Estimates from a network trained on simulations

Compound; Symmetry; System; Theory; Ionisation energy [eV]
pavonite (AgBi3S5); -; (100)-oriented surface, from the bulk band edges; ML-DFT (r2SCAN); 4.9
Ca2Nb2O7; C2/m, No. 12; (001)-oriented surface, from the bulk band edges; ML-hybrid DFT (HSE06); 8.8
Sr7Lu4Cd4O17; P63/mmc, No. 194; (10-11)-oriented surface, from the bulk band edges; ML-hybrid DFT (HSE06); 4.8
Ca2GeF8; C2/m, No. 12; (20-1)-oriented surface, from the bulk band edges; ML-r2SCAN+rVV10; 9.6
PdTaBO6; P-1, No. 2; (001)-oriented surface, from the bulk band edges; ML-hybrid DFT (HSE06); 8.6
La2SiO5; Pnma, No. 62; (101)-oriented surface, from the bulk band edges; ML-hybrid DFT (HSE06); 6.4
Cd2Mg2Te3S; C2, No. 5; (101)-oriented surface, from the bulk band edges; ML-hybrid DFT (HSE06); 6.2
Rb2H2Cl3F; C2/c, No. 15; (10-1)-oriented surface, from the bulk band edges; ML-DFT (r2SCAN); 7.0
Sn2V2O7; C2/m, No. 12; (010)-oriented surface, from the bulk band edges; ML-DFT (r2SCAN); 5.3
Cu2CdGe3S8; P-4, No. 81; (110)-oriented surface, from the bulk band edges; ML-DFT (r2SCAN); 5.9
Sc2O3; R-3c; (01-12) surface, from the bulk band edges; ML-hybrid DFT (HSE06); 6.6
Sr2GaSbO6; Fm-3m, No. 225; (111)-oriented surface, from the bulk band edges; ML-hybrid DFT (HSE06); 5.8